Within ML-r2SCAN meta-GGA, Mg₆PdRh₃Au₂ (space group Amm2, No. 38) is found to have an interband ε2 (2 eV) of 14.6.
HfNiRhPd (space group Pmmm) was studied in ML-r2SCAN meta-GGA, where its interband ε2 (2 eV) equals 26.8.
Within ML-r2SCAN meta-GGA, VCd₄Mo₃RuN₄ (space group C2/c, No. 15) is found to have an interband ε2 (2 eV) of 23.2.
Within ML-r²SCAN+rVV10, Ba₄ZnN (space group C2/m, No. 12) is found to have an interband ε2 (2 eV) of 6.49.
ScCu2Os2 (space group Immm) was studied in ML-r2SCAN meta-GGA, where its interband ε2 (2 eV) equals 28.0.
Within ML-r²SCAN+rVV10, Ta₆PtRh₂S₁₅ (space group Cmcm, No. 63) is found to have an interband ε2 (2 eV) of 6.42.
La₄Hf₃Zr₃Ag₃Pt₂ (space group Cm, No. 8) was studied in ML-r2SCAN meta-GGA, where its interband ε2 (2 eV) equals 20.9.
Ca₂Mg₉NbPd₃₆ (space group P2/m, No. 10) was studied in ML-r2SCAN meta-GGA, where its interband ε2 (2 eV) equals 19.3.
SrIn₂Co₇N₄ (space group Pmma, No. 51) was studied in ML-r2SCAN meta-GGA, where its interband ε2 (2 eV) equals 16.9.
Within ML-r2SCAN meta-GGA, Nb₄Rh₅Ga (space group Pmmm, No. 47) is found to have an interband ε2 (2 eV) of 30.7.
Within ML-r2SCAN meta-GGA, Ba₅Hf₆Si₃Sn₃ (space group P6₃/mmc, No. 194) is found to have an interband ε2 (2 eV) of 14.8.
La₂In₅Bi (space group Pbam, No. 55) was studied in ML-r2SCAN meta-GGA, where its interband ε2 (2 eV) equals 19.6.
Sc₅Pd₂Ge₅ (space group C2/m, No. 12) was studied in ML-r2SCAN meta-GGA, where its interband ε2 (2 eV) equals 19.1.
Within ML-r2SCAN meta-GGA, Sr₂Ge₃AgSn₄ (space group P4̄m2, No. 115) is found to have an interband ε2 (2 eV) of 21.0.
Within ML-r2SCAN meta-GGA, Ti2RuSc (space group P4/mmm) is found to have an interband ε2 (2 eV) of 22.8.
K3Ba6Al7Cu3Pt24 (space group P3m1) was studied in ML-r2SCAN meta-GGA, where its interband ε2 (2 eV) equals 16.9.